| Compound | Space group | Method | Result |
|---|---|---|---|
| (102) LuRhGe4 surface | I4/mcm, #140 | ML-r2SCAN | work function 4.21 eV |
| Al10InSn3N8 | Cmmm | ML-r2SCAN | formation energy -1.11 eV per atom |